compound, symmetry, case, method, remark, formation energy with Fermi level at valence band top (charge 0) [eV]
Ra2ZnSb2, Ibam, "Al on Zn's site, in the growth that favours it most", ML-r2SCAN+rVV10 with HSE06 band edges, further charges may be stable, 0.52
CaGeAs2, I-42d, "arsenic on the calcium site (AsCa), growth conditions giving the lowest defect formation energy", ML-r2SCAN+rVV10 with HSE06 band edges, further charges may be stable, 1.17